Rough figures, taken from calculations and perturbed at random

Compound & Symmetry & System & Functional & Remark & Result \\
\hline
cubic ZnSe & - & In occupying one Zn site immediately neighbouring a single Cl atom replacing Se & approximate HSE06 & - & ε(+2/0) referenced to the valence band edge 1.74 eV \\
4H-SiC & - & N on C's site next to a vacancy of C & approximate HSE06 & - & +3/+2 ionization level above the VBM 1.08 eV \\
cubic BAs & F-43m & beryllium atom occupying a boron site paired with a missing boron atom & approximate HSE06 & - & transition level above valence band (-2/-3) 1.59 eV \\
wurtzite GaN & P63mc & 1NN complex of the Li-on-Ga substitution with a single As atom replacing N & approximate HSE06 & As_N–Li_Ga(+4) can rearrange into a lower defect; As_N–Li_Ga(+4) may not be converged; As_N–Li_Ga(+2) can rearrange into a lower defect; As_N–Li_Ga(+2) has rearranged away from the named sites; As_N–Li_Ga can rearrange into a lower defect; a lower state of As_N–Li_Ga(+4) may be missing & ε(+4/+2) referenced to the valence band edge 0.42 eV \\
α-Al2O3 & - & V_O-V_O complex & approximate HSE06 & v_O–v_O(-4) may not be converged; the host may rearrange around v_O–v_O(-4) & transition level above valence band (-2/-4) 8.59 eV \\
rock-salt MgO & - & Sc substituting for Mg next to Ti at a site normally held by Mg & approximate HSE06 & - & transition level above valence band (+2/+1) 4.69 eV \\
wurtzite AlN & P63mc & B occupying one Al site and the B-on-Al substitution side by side & approximate HSE06 & some electrons of B_Al–B_Al(-2) may be the host's own & transition level above valence band (0/-2) 4.86 eV \\
bixbyite In2O3 & - & In vacancy and substitutional Zr on the In site on neighbouring sites & approximate HSE06 & Zr_In–v_In(+2) can rearrange into a lower defect; the host may rearrange around Zr_In–v_In(+2); the host may rearrange around Zr_In–v_In(+1) & +2/+1 level, VBM-referenced 0.34 eV \\
Hf0.5Zr0.5O2 in hafnia's polar orthorhombic form, with Hf and Zr in alternate (001) planes & - & Sr on Hf's site & approximate HSE06 & the host may rearrange around Sr_Hf(+1) & energy of the +1/0 transition above the valence band top 0.62 eV \\
HfSiO4 & I41/amd & P at a site normally held by Si with a vacancy on the Si sublattice as its nearest neighbour & approximate HSE06 & P_Si–v_Si(-3) may not be converged; P_Si–v_Si(-5) has rearranged away from the named sites; P_Si–v_Si(-5) may not be converged; P_Si–v_Si can rearrange into a lower defect & -3/-5 level, VBM-referenced 6.59 eV \\
zinc-blende SiGe & F-43m & P_Si-P_Si pair, an ordered alloy & approximate HSE06 & P_Si–P_Si(+2) can rearrange into a lower defect; P_Si–P_Si can rearrange into a lower defect & (+2/+1) level measured from the valence band maximum 0.89 eV \\
anatase TiO2 & I41/amd & Al_Ti substitution & approximate HSE06 & the host may rearrange around Al_Ti(+1) & energy of the +1/0 transition above the valence band top 0.34 eV \\